Estimates for ideal, clean interfaces

[ML-r2SCAN+rVV10] I4/mmm Gd2BiO2(101) on Pnma CuSbS2(100) (remark: this method failed a lab check: work of separation): W_sep = 1 J/m²
[ML-r2SCAN+rVV10] P63/mmc Zr(0001) deposited on P42/nmc HfO2(101) (remark: this method failed a lab check: work of separation): W_sep = 2.2 J/m²
[ML-r2SCAN+rVV10] Pnma CoB(110) deposited on Pbca ZnAs(010) (remark: this method failed a lab check: work of separation): W_sep = 2.3 J/m²
[ML-r2SCAN+rVV10] Pm-3m CoGa(110) deposited on Pnma GeS(100) (remark: this method failed a lab check: work of separation): W_sep = 1 J/m²
[ML-r2SCAN+rVV10] R-3m Bi2Te2S(0001) deposited on Pmn21 Ag3AsS4(010): W_sep = 0.3 J/m²
[ML-r2SCAN+rVV10] P63/m Si3N4(10-10) deposited on Fm-3m Rb2Te(111): W_sep = 0.8 J/m²
[ML-r2SCAN+rVV10] C2/m NbSb2(10-1) deposited on Fm-3m Rh(100): W_sep = 3 J/m²
[ML-r2SCAN+rVV10] F-43m NiMnSb(100) deposited on Fm-3m LaSe(100): W_sep = 2.2 J/m²
[ML-r2SCAN+rVV10] Pb(111) on O-ended PtCoO2(01−11) (delafossite structure) (remark: this method has passed no lab check, and failed one on pairs that react): W_sep = 1.7 J/m²
[ML-r2SCAN+rVV10] F-43m BeTe(110) deposited on Fm-3m CaF2(110): W_sep = 1 J/m²
[ML-r2SCAN+rVV10] Immm K2PtS2(001) deposited on Fm-3m K2SnCl6(100): W_sep = 0.4 J/m²
[ML-r2SCAN+rVV10] P63/mmc Ho(0001) deposited on C2/m Sc2Si2O7(110) (remark: this method failed a lab check: work of separation): W_sep = 1.5 J/m²
[ML-r2SCAN+rVV10] Pbcn Mo2C(101) deposited on P3121 BaZnO2(10-10) (remark: this method failed a lab check: work of separation): W_sep = 2.9 J/m²
[ML-r2SCAN+rVV10] Im-3m W(110) deposited on R-3c LaCuO3(01-12): W_sep = 6 J/m²
[ML-r2SCAN+rVV10] Ce(001) on TiSi2(111) (C49 structure) (remark: this method has passed no lab check, and failed one on pairs that react): W_sep = 3 J/m²
[ML-r2SCAN+rVV10] P-6m2 WC(11-20) deposited on Fm-3m InTe(100): W_sep = 1.8 J/m²